None of the values below was calculated or measured; each is a machine-learned estimate of what the named method would yield. Some random noise has been added.

For a substitutional Ag atom paired with Sn at a site normally held by Si at nearest-neighbour distance in Si, the pairing energy (isolated neutral defects minus neutral pair, positive if bound) expected from surrogate HSE06 is 0.3 eV.
If you need the interstitial trapping energy (energy before capture minus energy after, neutral charge states throughout) for the defect in silicon made by adding interstitial B to a vacancy with one P on neighbouring lattice sites, surrogate HSE06 gives 7.1 eV.
For reference, the surrogate HSE06 binding energy (neutral pair relative to its separate neutral parts, positive if bound) for Ge with a single Co atom replacing Ge sitting right next to substitutional Pt is about 0.5 eV.
Next is Ni on the Ge sublattice as a nearest neighbour of a substitutional Br atom in Ge, where surrogate HSE06 puts the binding energy (energy released when two neutral defects form a neutral pair) at 1.72 eV.
As for a vacancy with three Be on neighbouring lattice sites in Ge after capturing an interstitial S atom (remark: all defects neutral), the interstitial trapping energy with surrogate HSE06 comes out at about 5.4 eV.
The surrogate HSE06 number for the pair binding energy (energy of the isolated neutral defects minus that of the neutral pair) of a single Au interstitial adjacent to a single H atom replacing Ge in germanium is 3.0 eV.
Note that the surrogate HSE06 total complex binding energy (summed formation energies of the neutral constituents minus that of the neutral cluster) for the vacancy-centred CSn2V cluster in silicon is 2.2 eV.
Surrogate HSE06 | Hf at a site normally held by Si as a nearest neighbour of the Ni interstitial in SiGe, ordered as zinc blende (the real alloy is random) | defect-pair binding energy (all species neutral, positive for attraction) | 0.45 eV
Using surrogate HSE06, we find that the binding energy of the added interstitial for one Ag atom in an interstitial position added to the dopant-decorated vacancy MgV in Si (remark: all defects neutral) is 3.4 eV.
The surrogate HSE06 functional places the binding energy (separated minus paired, all defects neutral) for the nearest-neighbour configuration of an extra Hf atom between lattice sites and a single Cr atom replacing Ge in SiGe (F-43m) at 2.7 eV.
